Surrogate-model predictions for possibly hypothetical materials (not simulated directly).

[an ML model of a learned potential] glassy Si-La-W-Ti-O (cation ratio Si:La:W:Ti = 68:17:7:8): mass per unit volume = 3.22 g/cm3
[an ML model of a learned potential] glassy Si₁₈La₁₆Al₆O₄₁.₃N₁₈.₆: mass per unit volume = 4.51 g/cm3
[an ML model of a learned potential] glassy Al-Si-Ta-O (cation ratio Al:Si:Ta = 51:45:4): mass per unit volume = 2.74 g/cm3
[an ML model of a learned potential] amorphous As20Si9Se21Te50: mass per unit volume = 4.82 g/cm3
[an ML model of a learned potential] glassy Al-Ge-Sc-O (cation ratio Al:Ge:Sc = 53:24:23): mass per unit volume = 3.39 g/cm3
[an ML model of a learned potential] non-crystalline Si₀.₈₅Sr₀.₁₅O₁.₂₁N₀.₄₃: mass per unit volume = 2.84 g/cm3
[an ML model of a learned potential] amorphous Te66Y34 oxide: mass per unit volume = 4.76 g/cm3
[an ML model of a learned potential] glassy Mg-Si-Al-Ti-O (cation ratio Mg:Si:Al:Ti = 62:30:5:3): mass per unit volume = 2.81 g/cm3
[an ML model of a learned potential] glassy gallium-tellurium-selenium (16 at.% Ga, 19 at.% Te and 65 at.% Se): mass per unit volume = 4.69 g/cm3
[an ML model of a learned potential] glassy silicon-arsenic-tellurium-selenium (6 at.% Si, 36 at.% As, 14 at.% Te and 44 at.% Se): mass per unit volume = 4.29 g/cm3
[an ML model of a learned potential] glassy silicon-arsenic-tellurium-sulfur (5 at.% Si, 39 at.% As, 35 at.% Te and 21 at.% S): mass per unit volume = 4.42 g/cm3
[an ML model of a learned potential] glassy Sr₁₅.₅Si₁₃.₈Al₈.₂Ti₅.₆O₃₇.₆N₁₉.₃: mass per unit volume = 3.60 g/cm3